Within ML-r²SCAN, Ra3Hf2O7 in I4/mmm (remark: without LO-TO splitting) is found to have a maximum zone-center phonon frequency (no LO-TO splitting) of 637 cm⁻¹.
SnS monolayer in contact with NbN(100) was studied in ML-r2SCAN+rVV10, where its rigid work of separation equals 1.60 J/m2.
Within ML-r²SCAN, a dilute Sb solute in Ta in Im-3m is found to have an E_sol relative to the pure solute element of -0.46 eV.
Within ML-r2SCAN with HSE06 band edges, Cu vacancy in CuInF2 in I-42d (in the growth that favours it most) (remark: further charges may be stable) is found to have a defect formation energy E^f for a mid-gap Fermi level of -0.02 eV.
Within ML-r2SCAN+rVV10, Cs3Ag3Ta2S8 in C2 is found to have a G of 7.8 GPa.
Within ML-HSE06, Sr on Rb's site in RbKS in Pnma (remark: further charges may be stable) is found to have an ε(0/+) − E_v of 3.38 eV.
Within ML-HSE06, ordered Na0.5Li1.5O in P4/nmm is found to have an estimated band gap of 5.74 eV.
CaHf2O5 in Pmmn was studied in ML-r2SCANh, where its electronic contribution to the dielectric constant equals 3.53.
Within ML-r2SCAN+rVV10, a-Hf0.53Y0.19Zr0.16Si0.12O1.905 (remark: a learned potential made the glass) is found to have an E_form of -3.67 eV per atom.
Na4Eu3P4PbO16 in Cc was studied in ML-r²SCAN, where its r2SCAN electronic dielectric constant equals 3.38.
Within ML-r²SCAN, ScAgSn in F-43m is found to have a bulk elastic modulus of 82 GPa.
CaYAuTe3(112) in Pnma (from the bulk band edges) was studied in ML-HSE06, where its E_vac − E_VBM equals 4.99 eV.
Within an ML model of a dielectric-dependent hybrid with spin–orbit coupling, the BaTiO3/BaxPb1−xHfO3 (x = 0.5) interface, strained to Ba0.5Sr0.5ZrO3 (001) (remark: this method failed a lab check) is found to have a ΔE_c (Ba0.5Pb0.5HfO3 relative to BaTiO3) of 1.36 eV.
Within ML-r²SCAN, the (0001) surface of Y6TeSe12 in R-3 is found to have an E_vac − E_VBM of 5.88 eV.
Ag5MoRh6(001) in Immm was studied in ML-r²SCAN, where its E_surf equals 1.19 J/m2.
Within ML-r2SCAN+rVV10, arsenene monolayer in contact with NiSi2(111) is found to have a rigid work of separation of 0.73 J/m2.